Approximate values from a learned model for possibly hypothetical materials (not calculations)

Calculations on RaGe2Gd2O8 [Pnma] with ML-DFT-r2SCAN (remark: without LO-TO splitting) yield a maximum zone-center phonon frequency (no LO-TO splitting) of 832 cm⁻¹. Calculations on BaTeO2(SO4) [P-421m] with ML-HSE06 + spin-orbit coupling yield a conduction-band effective mass of 1.6 m_0. Calculations on amorphous Sn65Zn29In6 oxide with ML-DFT-r2SCAN (remark: a learned potential made the glass) yield a zero-frequency dielectric constant of 15. Calculations on Ta₂Co/InP(001) with ML-DFT-r2SCAN yield an interface energy of 0.2 J/m². With ML-DFT-PBEsol, we obtain for the (0001) facet of Pu₄C₂PCl₂ [No. 194] an electron work function of 4.3 eV. With ML-DFT-r2SCAN, we obtain for the (102̄) facet of BaMnWO₆ [No. 2] a specific surface energy of 0.7 J/m². With ML-DFT-r2SCAN, we obtain for Ba₃Sr₂S₂O₁₀ [No. 82] (300 K) a lattice thermal conductivity κ_pure of isotopically pure material of 1.1 W/mK. Calculations on amorphous B51Mo49 with ML-DFT-r2SCAN (remark: a learned potential made the glass) yield a formation energy E_f of -0.1 eV atom⁻¹.